MgMnF6 [P-31c] was studied in ML-r2SCAN, where its shear modulus μ equals 41.4 GPa. Within ML-r2SCAN+rVV10, CsTlSiS3 [C2/m] is found to have a shear modulus μ of 6.8 GPa. Sn2Bi4Se3 [P-3m1] was studied in ML-r2SCAN+D4, where its shear modulus μ equals 16.6 GPa. U2Ru2Sn [P4/mbm] was studied in ML-r2SCAN, where its shear modulus μ equals 35.6 GPa.